Machine-learning estimates, not calculations

Formula & Space group & Case & Method & Remark & Result \\
\hline
wurtzite ZnO & - & substitutional Sc on the Zn sublattice next to Si in place of one O atom & ML-HSE06 & - & complex binding energy for total charge +2 -0.2 eV \\
Si2N2O & Cmc21 & Te on interstitial sites [+1], orthorhombic & ML-predicted r2SCAN & - & migration enthalpy 0.75 eV \\
Rh & - & Pt_Rh–V_Rh complex, fcc & ML-estimated r2SCAN & - & diffusion barrier 1.9 eV \\
zinc-blende GaSb & F-43m & substitutional N on the Sb site with K substituting for Ga as its nearest neighbour & ML-HSE06 & - & binding energy for all-neutral constituents 1.15 eV \\
MgO & Fm-3m & Mn migration by the interstitial mechanism, rock-salt, charge +3 & ML-HSE06 & - & migration barrier 1.01 eV \\
silicon & - & Y_Si substitution next to a C atom at an interstitial site & ML-predicted HSE06 & - & association energy for Y_Si(0) + C_i(0) → Y_Si–C_i(0) 1.41 eV \\
bulk hexagonal BN & - & complex of phosphorus at a boron site and a hydrogen atom at an interstitial site & estimated HSE06 & - & energy released by the reaction P_B(0) + H_i(-1) → P_B–H_i(-1) 1.3 eV \\
Cu2O & Pn-3m & 1NN complex of Be at a site normally held by Cu with Be substituting for Cu & estimated HSE06 & shallow levels aren't counted & transition level for +2/0 relative to the VBM 1.09 eV \\